Estimated by a model fitted to DFT

P6/mmm LaZn5(10-10) on P-1 CaGe2O5(100) by ML-r2SCAN+rVV10 (remark: this method failed a lab check: work of separation) → separation work 1.17 J/m2
Ir (111) (Fm-3m)/CaO<sub>2</sub> (001) (I4/mmm) by ML-r2SCAN+rVV10 (remark: this method failed a lab check: work of separation) → separation work 2.56 J/m2